ML-r2SCAN meta-GGA predicts that AgFe₂Ga₂RbS₆ (#11) has a shear modulus of 15 GPa.
ML-DD-RSH-CAM gives C on the O site in Ti₄Sr₂O₉F₂ (#12) (remark: further charges may be stable) a transition level above valence band (0/-1) of 4.0 eV.
ML-r2SCAN meta-GGA gives the (001) Os₂SrSi₂ surface (#139) a surface energy of 1.1 J/m².
ML-r2SCAN meta-GGA predicts that Pd₄B₄In (#12) has a plasma frequency of 4.1 eV.
ML-r²SCAN+rVV10 predicts that C₁₈H₁₈Cl₂F₄N₂Pd (#2) has a shear modulus of 4.9 GPa.
ML-r²SCAN+U predicts that AgLa₄GeO (#63) has an estimated band gap of 0.0 eV.
ML-r²SCAN+rVV10 gives amorphous Zr47Al31Hf11Y11 oxynitride with 50% N (remark: a learned potential made the glass) a Young's modulus of 149 GPa.
ML-r2SCAN meta-GGA gives BiAg₃Sr₃P₂ (#36) an energy of formation of -0.8 eV per atom.
ML-r2SCAN meta-GGA gives the (0001) surface of FePtAl2 (R3m) a surface energy of 1.5 J/m².
ML-r²SCAN with HSE06's shift predicts that Ge₄₁Se₃₁Te₂₈ glass (remark: a learned potential made the glass; this method failed a lab check) has an estimated Tauc gap of 0.7 eV.
ML-r²SCAN+rVV10 with HSE06 band edges predicts that P6/mmm YbSi2(11-20) on F-43m CdS(111)A (remark: this method failed a lab check) has an electron barrier of 0.2 eV.
ML-HSE06 + spin-orbit coupling gives an InAs/InₓAl₁₋ₓAs (x = 0.625) heterostructure, coherently strained to (001)-oriented GaSb (remark: this method failed a lab check) an electron barrier from the first layer into the second of 0.5 eV.
ML-r2SCAN meta-GGA predicts that a neutral La vacancy in La5YSe6 (C2/m) (La-rich) has a defect formation energy of 1.6 eV.
ML-r²SCAN+U predicts that CuCrV₆Gd₂O₁₉ (#2) has an energy of formation of -2.6 eV per atom.
ML-r²SCAN+rVV10 with HSE06 band edges predicts that I4/mmm VNi3(001) on Cmcm InI(010) (remark: this method failed a lab check) has an electron barrier of 0.4 eV.
ML-HSE06 hybrid DFT predicts that RuCa₂Si (#11) has an estimated band gap of 0.0 eV.
ML-r2SCAN meta-GGA predicts that the (210) Au₃Sb surface (#221) has an adsorption energy of CH3 by r2SCAN of 0.9 eV.
an ML model of the study of adsorption in HSE06 (starting from r²SCAN's structures) predicts that the (11-20) surface of LuGaO3 (P63cm) has an adsorption energy of F by HSE06 of 1.2 eV.
ML-r²SCAN+rVV10 predicts that GaNbCo₂ (#123) has a shear modulus of 92 GPa.
an ML model of a dielectric-dependent hybrid + spin-orbit coupling predicts that a PbTiO₃/LaAlO₃ heterostructure, coherently strained to (001)-oriented KNb₀.₅Sb₀.₅O₃ (remark: this method failed a lab check) has a hole barrier from the first layer into the second of 1.1 eV.
ML-r2SCAN meta-GGA gives the (201) Sr₂Pa₅Ge₂ surface (#64) a work function of 3.1 eV.
ML-r²SCAN with HSE06's shift predicts that Sb₃₈As₃₄Se₂₈ glass (remark: a learned potential made the glass; this method failed a lab check) has an estimated Tauc gap of 0.6 eV.
ML-r2SCAN meta-GGA predicts that a crystalline WZrN₂ gate electrode on a-ZrO₂ (remark: a learned potential made the glass; this method failed a lab check) has an effective work function of 4.2 eV.
ML-r²SCAN+rVV10 with HSE06 band edges predicts that Cmcm YGe(111) on Cmc21 Si2N2O(010), fit 3 (remark: this method failed a lab check) has an electron barrier of 3.8 eV.